Estimates, from a fitted model

Columns: ML-estimated elastic constant C13 [GPa]; ML-estimated thermal conductivity k [W/(m K)]; ML-estimated heat of formation [eV per atom]; ML-estimated characteristic Debye temperature [K]; ML-estimated melting point [K]
Nb0.85Ta0.15S2: 10.9, 8.5, -1.20, 290, 1564
PrAgSnS4: 43.2, 0.76, -1.13, 242, 1236
tetragonal BaClF0.2H0.8 (P4/nmm, #129): 27.5, 1.72, -2.22, 237, 1164
F2: 2.73, 2.33, -0.22, 157, 78.0
tetragonal TlRhSe2 (I4/mcm, #140): 33.4, 1.28, -0.44, 170, 1130
K2Na6Si3H8F28: 17.7, 1.08, -2.78, 317, 518
Si3Sn3Te2O16: 42.8, 3.15, -2.09, 379, 1384
hexagonal Ce0.6C2.4N4 (P63/m, #176): 32.7, 5.5, -0.26, 362, 987
GdZnGe: 48.9, 6.5, -0.71, 308, 1654
Hg2SiO4: 71, 2.37, -1.60, 227, 1035
Ti0.25Nb0.75B1.97: 158, 80, -0.84, 912, 3249
GaSbS4: 18.1, 2.15, -0.47, 219, 941
Sr3MgV2O9: 68, 2.99, -3.05, 490, 1772
Ba3Sc2F12: 39.1, 2.37, -4.25, 323, 1197
Lu0.85Cu0.15: 37.1, 12.0, -0.12, 179, 1287
hexagonal Ba2Ca (P63/mmc, #194): 8.2, 14.7, -0.05, 132, 948